Machine-learning estimates for materials that may not exist

Compound & Symmetry & Theory & m$_e$* [mₑ] \\
\hline
Cs$_2$PuI$_6$ & Fm$\bar{3}$m & ML-r²SCAN+rVV10 & 4.9 \\
Mn$_7$Ga$_{14}$FeGe$_2$Bi$_8$S$_{48}$ & Pc & ML-DFT (r2SCAN) & 8.1 \\
K3HSe2O8 & C2/m & ML-DFT (r2SCAN) & 0.63 \\
Ba$_2$Sr$_4$Ni$_3$Mo$_3$O$_{18}$ & P2$_1$/c & ML-r²SCAN+U & 3.7 \\
BeZn$_2$CoSi$_2$O$_8$ & Pm & ML-DFT (r2SCAN) & 0.51 \\
CsNaBe$_2$F$_6$ & C2/c & ML-DFT (r2SCAN) & 0.57 \\
HgGa$_2$GeN$_4$ & P$\bar{1}$ & ML-HSE06 with spin-orbit coupling where it matters, over all directions & 0.172 \\
Ce$_5$I$_3$N$_5$Cl$_2$ & P4/nmm & ML-r²SCAN+rVV10 & 25.3 \\
Sr$_2$IH$_3$ & Amm2 & ML-r²SCAN+rVV10 & 0.61 \\
HfS$_2$Br$_2$ & C2/m & ML-r²SCAN+rVV10 & 1.93 \\
Na2Cd(PO4)Br & Pnma & ML-DFT (r2SCAN) & 0.45 \\
Ag$_2$SrSnTe$_4$ & I$\bar{4}$2m & ML-r²SCAN+rVV10 & 0.260 \\
C$_{26}$H$_{36}$N$_2$O$_4$ & P$\bar{1}$ & ML-r²SCAN+rVV10 & 7.0 \\
MnSn$_7$O$_{16}$ & Immm & ML-DFT (r2SCAN) & 0.76 \\
Cs2Sc2HfS6 & C2/m & ML-r²SCAN+rVV10 & 0.72 \\
C$_{16}$H$_{16}$Br$_2$O$_5$Mg & P$\bar{1}$ & ML-r²SCAN+rVV10 & 6.3 \\
AgCu$_3$S$_2$ & Ibam & ML-DFT (r2SCAN) & 0.38 \\
Ba$_6$Ti$_3$Te$_2$O$_{18}$ & Immm & ML-DFT (r2SCAN) & 1.65 \\
Cs$_2$CaBr$_3$Cl & Immm & ML-r²SCAN+rVV10 & 0.40 \\
ZnSe$_2$O$_6$Cl$_2$ & P$\bar{3}$ & ML-r²SCAN+rVV10 & 0.82 \\
BeHgGe$_2$P$_4$ & I$\bar{4}$ & ML-DFT (r2SCAN) & 0.38 \\
ordered Rb$_{0.5}$K$_{0.5}$Br & R$\bar{3}$m & ML-r²SCAN+rVV10 & 0.38 \\
KAsSn2S6 & P21 & ML-r²SCAN+rVV10 & 0.90 \\
Rb3Na2LiTeS6 & Cc & ML-DFT (r2SCAN) & 0.73 \\
Li5Sn2At15Pb3 & P4/ncc & ML-r²SCAN+rVV10 & 0.32 \\
BaCaCdBi$_2$ & Cmc2$_1$ & ML-r²SCAN+rVV10 & 0.204 \\
C10H13GeO & Pbam & ML-r²SCAN+rVV10 & 3.5 \\
C$_8$H$_{14}$N$_4$NiO$_8$ & C2/c & ML-r²SCAN+rVV10 & 9.7 \\
Rb2Ag2HfSe4 & C222 & ML-r²SCAN+rVV10 & 0.35 \\
ordered Ca$_3$Sb$_{1.5}$P$_{0.5}$ & P$\bar{3}$1m & ML-r²SCAN+rVV10 & 0.71 \\
Mg$_6$Si$_9$Sb$_3$As$_{13}$ & P2$_1$/c & ML-r²SCAN+rVV10 & 0.38 \\
Na$_3$Li$_6$Al$_2$InF$_{18}$ & P2$_1$ & ML-DFT (r2SCAN) & 0.87 \\